Estimated by a model fitted to DFT

* WS2, diffusing La interstitials with charge +3, bulk 2H: estimated r2SCAN activation energy for migration 1.46 eV
* beta-Ga2O3, F at a site normally held by O and As on the O sublattice on neighbouring sites: ML-HSE06 (remark: shallow levels aren't counted) transition level below conduction band (+4/+2) 2.81 eV
* LiTaO3 (space group R3c), Ga_int, q = +3, rhombohedral: ML-r2SCAN migration energy 1.89 eV
* 4H-silicon carbide, substitutional F on the C site complexed with substitutional vanadium on the C site: surrogate hybrid DFT (HSE06) pair binding energy (neutral pair from neutral constituents, energy cost of separating the pair) 1.9 eV
* polar orthorhombic HfO2, nearest-neighbor pair of substitutional Se on the O sublattice and a Lu atom occupying a Hf site: ML-predicted HSE06 (remark: shallow levels aren't counted) thermodynamic charge transition level (+5/+3) from the valence band 0.83 eV
* tetragonal SrTiO3, Ga_O-N_i pair: ML-estimated HSE06 binding energy (positive if they attract) (Fermi level at the conduction band's bottom) 0.48 eV
* h-BN (space group P63/mmc), C_B-Ca_B complex: ML-predicted HSE06 (remark: shallow levels aren't counted) 0/-1 thermodynamic level (from VBM) 4.9 eV
* MgO (space group Fm-3m), interstitial Cl next to interstitial Ni: ML-estimated HSE06 complex binding energy for total charge +3 -0.52 eV